Surrogate-model predictions

## SiC (P63mc), P migration by the interstitial mechanism, 4H, charge 0
ML-predicted DFT-r2SCAN results
migration barrier: 1.43 eV

## orthorhombic Si₂N₂O, interstitial S diffusion, q = +1
ML-predicted DFT-r2SCAN results
migration barrier: 0.83 eV

## wurtzite GaN (P6₃mc, No. 186), Fe interstitial defect paired with a Cu dopant on a Ga site
ML-estimated DFT-HSE06 results
binding energy E_b ((Cu_Ga-Feᵢ)• formed from Cu_Ga′ + Feᵢ••, energy released on pairing): 2.47 eV

## monoclinic ZrO₂, S dopant on an O site paired with a Ge dopant on a Zr site
ML-DFT-HSE06 results
binding energy E_b (neutral pair from neutral constituents, energy released on pairing): 1.42 eV

## bixbyite Sc₂O₃, migration of the S_O–V_O pair, q = +2
ML-predicted DFT-HSE06 results
migration barrier: 1.8 eV

## HfSiO₄ (I4₁/amd, No. 141), Se dopant on an O site paired with a Sb dopant on a Si site
ML-predicted DFT-HSE06 results
remark: shallow levels aren't counted
ε(3+/2+) − E_v: 0.99 eV

## quartz (SiO₂) (P3₂21, No. 154), Cu interstitial defect paired with a Be dopant on a Si site
ML-predicted DFT-HSE06 results
remark: shallow levels aren't counted
ε(0/−) − E_v: 2.74 eV

## zircon (ZrSiO₄), C interstitial defect paired with a Ba dopant on a Si site
ML-predicted DFT-HSE06 results
remark: shallow levels aren't counted
E_c − ε(4+/3+): 5.88 eV

## zincblende GaSb, interstitial vanadium diffusion, q = +2
estimated DFT-r2SCAN results
migration barrier: 1.24 eV

## bixbyite In₂O₃, Ti dopant on an In site paired with a S dopant on an O site
ML-estimated DFT-HSE06 results
binding energy E_b ((S_O-Ti_In)••••••• formed from S_O•••••• + Ti_In•, energy released on pairing): -0.92 eV

## hexagonal BN, B vacancy paired with a Ta dopant on a B site
surrogate DFT-HSE06 results
binding energy E_b (Fermi energy at the conduction band edge, energy released on pairing): 1.92 eV

## bulk 2H-WS₂, interstitial La diffusion, q = +3
estimated DFT-r2SCAN results
migration barrier: 1.62 eV

## 2H-WSe2 (P63/mmc), N on Se's site next to Sn on W's site
ML-predicted DFT-HSE06 results
remark: shallow levels aren't counted
ε(0/−) − E_v: 0.11 eV

## HfZrO4 (Pc), C on Hf's site next to interstitial Li, an ordered alloy
surrogate DFT-HSE06 results
binding energy E_b (neutral pair from neutral constituents, energy released on pairing): 2.24 eV

## anatase TiO₂ (I4₁/amd, No. 141), H interstitial defect paired with a Zn dopant on a Ti site
ML-predicted DFT-HSE06 results
remark: shallow levels aren't counted
ε(+/−) − E_v: 1.07 eV

## monoclinic HfO2 (P21/c), Y on Hf's site next to interstitial N
surrogate DFT-HSE06 results
binding energy E_b ((Y_Hf-Nᵢ)••• formed from Y_Hf× + Nᵢ•••, energy released on pairing): 0.71 eV